Read every value below as a machine-learned estimate of what the stated method would give, not as a calculation or measurement. Some random noise has been added.

The predicted best-site segregation energy for one Cl atom in an interstitial position at an interface site in the Pd/Si(001) stack (remark: an idealized interface), using estimated r2SCAN, is -1.8 eV.
The value we adopt for the estimated HSE06 pair binding energy (neutral charge states, negative if unbound) of a vacancy on the Ge sublattice adjacent to a single Cd atom replacing Ge in quartz-type GeO2 is 3.4 eV.
In estimated HSE06, the pair dissociation energy (energy needed to split the neutral pair into isolated neutral defects) associated with the 1NN complex of the N monovacancy with the Ga-on-B substitution in bulk hexagonal BN is 3.66 eV.
Note on α-cristobalite-type SiO2(101) coated with Pt(001), with N at 1.25 monolayer coverage at the boundary (remark: not checked against measurements): work of separation after relaxation with estimated r2SCAN is 0.2 J/m2.
The table lists the estimated r2SCAN relaxed separation work for an interface holding 6.4 O atoms per square nanometre between Cu(001) and sinoite-type Si2N2O(010) (remark: not checked against measurements) as 1.8 J/m2.
For a system consisting of substitutional Na on the Al site in the first coordination shell of a vacancy left by a missing As atom in AlAs (F-43m), the estimated HSE06 defect binding energy (pair and separate parts all uncharged, positive means bound) is 3.68 eV.
Here the pair binding energy for a substitutional Co atom immediately neighbouring the Sb_Si substitutional defect in silicon (remark: all defects neutral) is given by estimated HSE06 as 1.66 eV.
We report the estimated HSE06 defect binding energy (pair and separate parts all uncharged, positive means bound) for one Co atom in an interstitial position paired with substitutional Si on the P site at nearest-neighbour distance in InP (F-43m) as 1.87 eV.
This section concerns a pair of adjacent defects in SiGe, ordered as zinc blende (the real alloy is random) comprising the Zn_i defect and substitutional Pd on the Si site, whose pair binding energy (neutral charge states, negative if unbound) in estimated HSE06 is 2.1 eV.
System: the nearest-neighbour configuration of the N_O substitutional defect and an interstitial S atom in SiO2; functional: estimated HSE06; pair binding energy (energy of the isolated neutral defects minus that of the neutral pair): 2.8 eV.
Our estimated HSE06 estimate of the association energy (energy released on pairing, with all species neutral) for the Re_Ge substitutional defect immediately neighbouring an extra Co atom between lattice sites in Ge (Fd-3m) is 1.50 eV.
